| Formula | Method | Volumetric mass density [g/cc] |
|---|---|---|
| non-crystalline Si0.46Al0.35Y0.19Ox | an ML model of a learned potential | 3.0 |
| non-crystalline Ga–Te–Se (22 at.% Ga, 73 at.% Te and 5 at.% Se) | an ML model of a learned potential | 5.4 |